La2Be6Co6Si5Pd (P-3m1) by ML-r2SCAN → estimated band gap 0.0 eV
HfZn2/Si(110) by ML-r2SCAN with HSE06 band edges (remark: this method failed a lab check) → electron barrier 0.4 eV
Re5Cr8La2Si3P (10-13) (P-6m2, hexagonal) by ML-r2SCAN → adsorption energy of H by r2SCAN -1.1 eV
Ni(001) on LiTaO3(10−10) (lithium niobate structure) by ML-r2SCAN+rVV10 with HSE06 band edges → electron barrier 1.5 eV